C12H13NO2 in P21, at 300 K / ML-DFT (r2SCAN) / monoisotopic lattice thermal conductivity 1.5 W/(m K)
In3Al5O12 in P1, temperature: 300 / ML-DFT (r2SCAN) / lattice contribution to the thermal conductivity at 300 K (directional average, single isotope per element, r2SCAN + BTE) 8 W/(m K)